At the ML-r²SCAN with HSE06 band edges level, AlGaN2(0001) contacted by ZrGe (remark: this method failed a lab check) shows an electron barrier height of 1.66 eV.
At the ML-r²SCAN+rVV10 level, the olivine-type BeAl2O4(100)–NiAl(110) interface (remark: this method failed a lab check) shows a work of separation (WoS) of 1.55 J/m2.
At the ML-r²SCAN level, a ZrHo(001) slab (Cmcm) shows a workfunction of 3.54 eV.
At the ML-r²SCAN+rVV10 level, amorphous Mg33Ga4Se63 (remark: a learned potential made the glass) shows an elastic modulus of 36.2 GPa.